Estimated by a model fitted to DFT

## P42/mnm MgF2(100) on R-3m SmSI(0001)
ML-r2SCAN+rVV10 results
work of interfacial separation: 0.2 J m⁻²

## I-43d Cu15Si4(110) on Im-3 IrSb3(110)
ML-r2SCAN+rVV10 results
remark: this method failed a lab check: work of separation
work of interfacial separation: 2.5 J m⁻²

## Li(111) [Im-3m] deposited on BaTiF₆(11-20) [R-3m]
ML-r2SCAN+rVV10 results
remark: this method failed a lab check: work of separation
work of interfacial separation: 1.5 J m⁻²

## Ga₂O₃(0001) [R-3c] deposited on GeSb₂Te₄(0001) [R-3m]
ML-r2SCAN+rVV10 results
work of interfacial separation: 0.4 J m⁻²

## Au(111) [Fm-3m] deposited on Zr₅Te₄(100) [I4/m]
ML-r2SCAN+rVV10 results
work of interfacial separation: 1.4 J m⁻²

## Sr(111)/W₅Si₃(101) (W5Si3 type) interface
ML-r2SCAN+rVV10 results
remark: this method has passed no lab check, and failed one on pairs that react
work of separation (WoS): 2.3 J m⁻²

## MgSiAs₂(110) [I-42d] deposited on MgGeP₂(110) [I-42d]
ML-r2SCAN+rVV10 results
work of interfacial separation: 1.7 J m⁻²

## Pnnm CrB4(001) on Cmce KO(111)
ML-r2SCAN+rVV10 results
remark: this method failed a lab check: work of separation
work of interfacial separation: 0.6 J m⁻²

## Mg(10-10) [P6₃/mmc] deposited on BaSb₂O₆(10-12) [P-31m]
ML-r2SCAN+rVV10 results
remark: this method failed a lab check: work of separation
work of interfacial separation: 2.3 J m⁻²

## Fd-3m LaRh2(111) on I4/mmm Ba4As2O(101)
ML-r2SCAN+rVV10 results
remark: this method failed a lab check: work of separation
work of interfacial separation: 1.5 J m⁻²

## Pd(111) [Fm-3m] deposited on RbBr(100) [Fm-3m]
ML-r2SCAN+rVV10 results
remark: this method failed a lab check: work of separation
work of interfacial separation: 0.6 J m⁻²

## Pm-3m LaCd(100) on I41/amd Sn(110)
ML-r2SCAN+rVV10 results
work of interfacial separation: 2.2 J m⁻²

## YH₂(111) [Fm-3m] deposited on CoSn₂(101) [I4/mcm]
ML-r2SCAN+rVV10 results
work of interfacial separation: 1.4 J m⁻²

## Fm-3m InTe(100) on Im-3m Li(110)
ML-r2SCAN+rVV10 results
work of interfacial separation: 1.4 J m⁻²

## Ta₂AlC(0001) [P6₃/mmc] deposited on HfW₂(111) [Fd-3m]
ML-r2SCAN+rVV10 results
work of interfacial separation: 6.7 J m⁻²

## Ce(001)/Sr-terminated SrZrO₃(010) (orthorhombic perovskite type) interface
ML-r2SCAN+rVV10 results
remark: this method failed a lab check: a work of adhesion's change between two substrates
work of separation (WoS): 1.2 J m⁻²

## ScRh₃(111) [Pm-3m] deposited on LaSb(100) [Fm-3m]
ML-r2SCAN+rVV10 results
work of interfacial separation: 2.4 J m⁻²

## YMg(110) [Pm-3m] deposited on Y₆WO₁₂(01-12) [R-3]
ML-r2SCAN+rVV10 results
remark: this method failed a lab check: work of separation
work of interfacial separation: 1.9 J m⁻²

## Sr₃SnO(100) [Pm-3m] deposited on Mo(110) [Im-3m]
ML-r2SCAN+rVV10 results
work of interfacial separation: 2.1 J m⁻²

## NbIr(100) [P4/mmm] deposited on Pd₃Sn(100) [Pm-3m]
ML-r2SCAN+rVV10 results
work of interfacial separation: 4.6 J m⁻²

## P-3m1 Ti2O(10-10) on Pm-3m AuZn(110)
ML-r2SCAN+rVV10 results
work of interfacial separation: 3.7 J m⁻²

## NiAl(110)/Si₂N₂O(010) (sinoite type) interface
ML-r2SCAN+rVV10 results
remark: this method failed its lab check
work of separation (WoS): 2 J m⁻²

## HfRu(110) [Pm-3m] deposited on Ag₂F(01-11) [P-3m1]
ML-r2SCAN+rVV10 results
work of interfacial separation: 2.7 J m⁻²

## Fm-3m Co2FeAl(100) on R-3c Zr3O(0001)
ML-r2SCAN+rVV10 results
work of interfacial separation: 5.3 J m⁻²

## TiAl₃(001) [I4/mmm] deposited on CaMoO₄(001) [I4₁/a]
ML-r2SCAN+rVV10 results
remark: this method failed a lab check: work of separation
work of interfacial separation: 1.7 J m⁻²

## Pm-3m Pd3Sn(100) on Pa-3 CuS2(110)
ML-r2SCAN+rVV10 results
work of interfacial separation: 2.3 J m⁻²

## Cmcm BaZnOS(010) on Fm-3m CaS(100)
ML-r2SCAN+rVV10 results
work of interfacial separation: 0.5 J m⁻²

## Pd₁₆S₇(110) [I-43m] deposited on ZnSe₂(110) [Pa-3]
ML-r2SCAN+rVV10 results
remark: this method failed a lab check: work of separation
work of interfacial separation: 1.7 J m⁻²

## SiTe₂(01-11) [P-3m1] deposited on ZrB₂(10-11) [P6/mmm]
ML-r2SCAN+rVV10 results
work of interfacial separation: 1.9 J m⁻²

## Ta₅B₆(010) [Cmmm] deposited on Ta₂GaC(0001) [P6₃/mmc]
ML-r2SCAN+rVV10 results
work of interfacial separation: 6.3 J m⁻²

## Ru₅Si₃(110) [Pbam] deposited on Sm(0001) [P6₃/mmc]
ML-r2SCAN+rVV10 results
work of interfacial separation: 4 J m⁻²

## Sr(111)/C(110) (diamond structure) interface
ML-r2SCAN+rVV10 results
remark: this method failed its lab check
work of separation (WoS): 2.6 J m⁻²